{"formula": "Au₂Mn₄CN", "sg": "P3̄m1, trigonal", "xc": "ML-r2SCAN", "electrical resistivity times electron MFP [×10⁻¹⁶ Ω m²]": 20.7}
{"formula": "Al₃WTi₄", "sg": "P4/mmm, tetragonal", "xc": "ML-r2SCAN", "DOS at the Fermi level [per eV per atom]": 0.631}